Estimated by a model fitted to DFT

Formula, Functional, Remark, Work per unit area to separate the interface into two free surfaces [J/m^2]
SrSn(111)/YScO3(100), surrogate r2SCAN+rVV10, this method failed a lab check: work of separation, 1.14
Pm-3m RuAl(100) on P-6m2 MoC(11-20), surrogate r2SCAN+rVV10, -, 5.19
YB2(10-11)/WSi2(001), surrogate r2SCAN+rVV10, -, 2.85
R-3m RbHoSe2(10-14) on P63mc BeO(10-10), surrogate r2SCAN+rVV10, -, 0.73
Mo3Ge(110)/TiAl3(112), surrogate r2SCAN+rVV10, -, 4.1
Ti2Se(110)/PtTe2(0001), surrogate r2SCAN+rVV10, -, 1.95
Fm-3m Ag(111) on P6/mmm YCu5(10-10), surrogate r2SCAN+rVV10, -, 2.36
Pm-3m MgAg(111) on P63/mmc InSe(0001), surrogate r2SCAN+rVV10, this method failed a lab check: work of separation, 0.56
PdHg(111)/CuRhO2(01-12), surrogate r2SCAN+rVV10, this method failed a lab check: work of separation, 1.56
YB12(110)/TaSi2(10-10), surrogate r2SCAN+rVV10, -, 3.58
LaH2(110)/ZnSnP2(110), surrogate r2SCAN+rVV10, this method failed a lab check: work of separation, 2.06
cubic HfO2(110)/K2S(110), surrogate r2SCAN+rVV10, -, 1.42